Values estimated by a neural network for known or invented materials (not calculations):

Q: What does ML-r²SCAN+rVV10 give for rhombohedral MgZrN₂ [R3̄m]?
A: The static permittivity is 49.5.

Q: What does ML-r²SCAN+rVV10 give for triclinic Fr₆KSiAs₇S₁₅ [P1]?
A: The bulk modulus is 14.2 GPa.

Task: estimate the ML-r²SCAN+rVV10 result for LaY2ScSe6 [R3] (at 300 K).
Answer: isotopically pure lattice thermal conductivity 1.79 W/(m K)

Q: What does ML-r²SCAN with hybrid band edges give for a film of a-La₀.₉P₀.₁O₁.₆ on GaN (remark: a learned potential made the glass; this method failed a lab check)?
A: The electron barrier is 2.06 eV.